ML-RPBE predicts that a (111) slab of cubic Co3InN (No. 221) has a ΔE_CO* (RPBE) of -1.74 eV.
ML-RPBE gives a (013) slab of orthorhombic AsFeZr2 (No. 38) a ΔE_O (RPBE) of -2.43 eV.
ML-r²SCAN gives a (212) slab of tetragonal FePd5S (No. 123) a meta-GGA (r2SCAN) adsorption energy for *S of -1.73 eV.
ML-BEEF-vdW, on RPBE's structures gives the (21-30) surface of Ta3S4 (P63/m) a BEEF-vdW adsorption energy of CO of -2.11 eV.
an ML model of the study of adsorption in HSE06 (starting from r2SCAN+rVV10's structures) predicts that the (101) surface of Cd2In2Se5 (C2) has a DFT-HSE06 adsorption energy of atomic oxygen of 2.37 eV.
ML-RPBE predicts that a (101) slab of orthorhombic Np2S3 (No. 62) has a ΔE_Cl (RPBE) of -1.53 eV.
ML-RPBE gives a (11-21) slab of hexagonal Hf3Rh2Zn3 (No. 189) a ΔE_OH* (RPBE) of -1.82 eV.
ML-r²SCAN gives the (101) surface of CaTaIr2 (P4/mmm) a H2O adsorption energy (r2SCAN) of -0.94 eV.
an ML model of the study of adsorption in HSE06 (starting from r2SCAN's structures) gives a (010) slab of orthorhombic CaO3Ti (No. 38) an adsorption energy E_ads of HCOO calculated with the HSE06 hybrid functional of -0.46 eV.
an ML model of the study of adsorption in HSE06 (starting from r2SCAN+rVV10's structures) gives the (110) surface of Ta2PdCu2 (Immm) a DFT-HSE06 adsorption energy of atomic hydrogen of -0.96 eV.
an ML model of the study of adsorption in HSE06+D4 (starting from r2SCAN's structures) predicts that a (20-1) slab of monoclinic Cu14S4Sc3Te21Zr8 (No. 12) has an adsorption energy of hydrogen from HSE06 with the D4 dispersion correction of -0.04 eV.
an ML model of the study of adsorption in HSE06 (starting from r2SCAN+rVV10's structures) gives a (100) slab of cubic BeSc (No. 221) a DFT-HSE06 adsorption energy of atomic oxygen of -3.51 eV.